Y4PtTeS2 (P2/m) was studied in ML-r2SCAN+rVV10, where its predicted band gap equals 0.00 eV.

Within ML-r2SCAN meta-GGA, RbK3(SeO4)2 (P-3m1) is found to have an electronic permittivity of 2.42.

Within ML-r2SCAN meta-GGA, InGa6NiIr2 (Pm-3m) is found to have a formation energy of -0.31 eV per atom.

Within ML-r2SCAN, quasi-harmonic to first order, BaZr(AsO4)2 (C2/m) is found to have a mean linear thermal expansion at 300 K by r2SCAN of 9.4 10⁻⁶/K.

Within ML-r2SCAN+rVV10, amorphous Hf35.2Si1.9La1.5O30.7N30.7 (remark: a learned potential made the glass) is found to have a Young's modulus of 160 GPa.

Within ML-r2SCAN meta-GGA, amorphous Al18.9Hf11La7.9O62.2 (remark: a learned potential made the glass) is found to have a static dielectric constant of 15.2.

amorphous Hf20Al14.5Si2.6O54.7N8.2 was studied in ML-r2SCAN+rVV10 (remark: a learned potential made the glass), where its formation energy equals -3.20 eV/atom.

Within ML-HSE06 hybrid DFT, Sb16TeSe15 (Cm) is found to have a predicted band gap of 0.15 eV.